Rough figures, taken from calculations and perturbed at random

Crystal, Space group, System, Method, Remark, Result
cubic diamond (carbon), -, Mg–C defect pair (Mg_C–C_i), approximate hybrid DFT (HSE06), -, binding energy (positive if they attract) (Mg_C(-2) + C_i(0) → Mg_C–C_i(-2)) 2.5 eV
C-type yttrium sesquioxide, -, Ge–Hf defect pair (Ge_Y–Hf_Y), approximate hybrid DFT (HSE06), -, binding energy (positive if they attract) (Fermi level at mid-gap) 0.03 eV
baddeleyite (zirconium(IV) oxide), -, Al–H defect pair (Al_Zr–H_i), approximate hybrid DFT (HSE06), the host may rearrange around Al_Zr–H_i(+2); the host may rearrange around Al_Zr(+1), binding energy (positive if they attract) (Al_Zr(+1) + H_i(+1) → Al_Zr–H_i(+2)) 0.19 eV
rutile germanium(IV) oxide, -, As–Si defect pair (As_Ge–Si_Ge), approximate hybrid DFT (HSE06), -, binding energy (positive if they attract) (between neutral defects) -0.7 eV
beta-Ga2O3, C2/m, Li on Ga's site next to interstitial Li, approximate hybrid DFT (HSE06), -, binding energy (positive if they attract) (Li_Ga(-2) + Li_i(+1) → Li_Ga–Li_i(-1)) 1.56 eV
fluorite calcium difluoride, -, F–H defect pair (F_i–H_i), approximate hybrid DFT (HSE06), -, binding energy (positive if they attract) (F_i(-1) + H_i(-1) → F_i–H_i(-2)) -0.37 eV
wurtzite GaN, P63mc, Ge on Ga's site next to a vacancy of Ga, approximate hybrid DFT (HSE06), -, binding energy (positive if they attract) (Ge_Ga(+1) + v_Ga(0) → Ge_Ga–v_Ga(+1)) 0.27 eV
wurtzite AlN, P63mc, S on N's site next to Si on Al's site, approximate hybrid DFT (HSE06), -, binding energy (positive if they attract) (S_N(0) + Si_Al(+1) → S_N–Si_Al(+1)) 0.47 eV
monoclinic hafnium(IV) oxide, "P2_1/c, no. 14", N–N defect pair (N_O–N_O), approximate hybrid DFT (HSE06), -, binding energy (positive if they attract) (N_O(-1) + N_O(-1) → N_O–N_O(-2)) -0.1 eV
3C-carborundum, -, B–vacancy defect pair (B_C–V_Si), approximate hybrid DFT (HSE06), B_C–v_Si(+1) can rearrange into a lower defect; v_Si can rearrange into a lower defect, binding energy (positive if they attract) (B_C(+1) + v_Si(0) → B_C–v_Si(+1)) 1.64 eV
elemental silicon-I, -, S–vacancy pair (S_Si–V_Si), approximate hybrid DFT (HSE06), -, binding energy (positive if they attract) (between neutral defects) 3.13 eV
beta-trisilicon tetranitride, -, P–Ti defect pair (P_Si–Ti_Si), approximate hybrid DFT (HSE06), some electrons of P_Si–Ti_Si(-5) may be the host's own; P_Si–Ti_Si(-5) may not be converged; some electrons of P_Si(-3) may be the host's own, binding energy (positive if they attract) (P_Si(-3) + Ti_Si(-2) → P_Si–Ti_Si(-5)) -0.99 eV
corundum (aluminum(III) oxide), -, Si–Y defect pair (Si_Al–Y_Al), approximate hybrid DFT (HSE06), -, binding energy (positive if they attract) (between neutral defects) 0.64 eV
wurtzite ZnO, P63mc, Ag on Zn's site next to N on O's site, approximate hybrid DFT (HSE06), -, binding energy (positive if they attract) (Ag_Zn(0) + N_O(+2) → Ag_Zn–N_O(+2)) 2.01 eV
monoclinic indium gallium zinc oxide, "P2/m, no. 10", "indium–oxygen divacancy (V_In–V_O), chemically ordered alloy", approximate hybrid DFT (HSE06), the host may rearrange around v_In(0), binding energy (positive if they attract) (between neutral defects) 3.86 eV
monoclinic hafnium zirconate, "Pc, no. 7", "F–W defect pair (F_O–W_Hf), chemically ordered alloy", approximate hybrid DFT (HSE06), some electrons of F_O–W_Hf(-2) may be the host's own; some electrons of W_Hf(-3) may be the host's own, binding energy (positive if they attract) (F_O(+1) + W_Hf(-3) → F_O–W_Hf(-2)) 0.64 eV
rutile tin(IV) oxide, "P4_2/mnm, no. 136", Ga–Zn defect pair (Ga_Sn–Zn_Sn), approximate hybrid DFT (HSE06), the host may rearrange around Ga_Sn–Zn_Sn(-1), binding energy (positive if they attract) (Ga_Sn(-1) + Zn_Sn(0) → Ga_Sn–Zn_Sn(-1)) 1.03 eV
cubic zinc telluride, -, vacancy–H defect pair (V_Te–H_i), approximate hybrid DFT (HSE06), the host may rearrange around v_Te–H_i(-1); v_Te–H_i can rearrange into a lower defect; v_Te can rearrange into a lower defect, binding energy (positive if they attract) (v_Te(0) + H_i(-1) → v_Te–H_i(-1)) 1.26 eV
zinc-blende SiGe, -, "B–Sn defect pair (B_Si–Sn_Ge), chemically ordered alloy", approximate hybrid DFT (HSE06), B_Si–Sn_Ge(-1) can rearrange into a lower defect; B_Si(-1) can rearrange into a lower defect; Sn_Ge(0) can rearrange into a lower defect, binding energy (positive if they attract) (Fermi level at the valence band's top) 0.44 eV
2H-tungsten(IV) sulfide, -, Cl–N defect pair (Cl_S–N_S), approximate hybrid DFT (HSE06), -, binding energy (positive if they attract) (between neutral defects) 1.3 eV
tetragonal zirconium(IV) silicate, "I4_1/amd, no. 141", N–N defect pair (N_O–N_O), approximate hybrid DFT (HSE06), -, binding energy (positive if they attract) (Fermi level at mid-gap) -0.12 eV
sinoite (disilicon dinitride oxide), -, O–vacancy defect pair (O_N–V_N), approximate hybrid DFT (HSE06), v_N can rearrange into a lower defect, binding energy (positive if they attract) (O_N(+1) + v_N(+1) → O_N–v_N(+2)) -0.43 eV
rhombohedral LaAlO3, R-3c, F on O's site next to F on O's site, approximate hybrid DFT (HSE06), -, binding energy (positive if they attract) (F_O(+1) + F_O(+1) → F_O–F_O(+2)) 0.01 eV
alpha-quartz silicon(IV) oxide, "P3_221, no. 154", S–Cu defect pair (S_O–Cu_i), approximate hybrid DFT (HSE06), the host may rearrange around S_O–Cu_i(-1); the host may rearrange around Cu_i(-1), binding energy (positive if they attract) (S_O(0) + Cu_i(-1) → S_O–Cu_i(-1)) 0.44 eV
diamond-cubic germanium, "Fd-3m, no. 227", In–Si defect pair (In_Ge–Si_Ge), approximate hybrid DFT (HSE06), -, binding energy (positive if they attract) (Fermi level at the conduction band's bottom) 0.06 eV
tetragonal strontium titanium trioxide, -, La–vacancy defect pair (La_Sr–V_Sr), approximate hybrid DFT (HSE06), "sensitive to the host's soft mode; the perfect host can distort, which the reference lacks", binding energy (positive if they attract) (Fermi level at mid-gap) 0.06 eV
rock-salt magnesium monoxide, -, N–vacancy defect pair (N_O–V_O), approximate hybrid DFT (HSE06), -, binding energy (positive if they attract) (N_O(0) + v_O(+2) → N_O–v_O(+2)) 0.36 eV
sphalerite zinc monoselenide, -, In–vacancy defect pair (In_Zn–V_Zn), approximate hybrid DFT (HSE06), -, binding energy (positive if they attract) (In_Zn(+1) + v_Zn(-1) → In_Zn–v_Zn(0)) 0.72 eV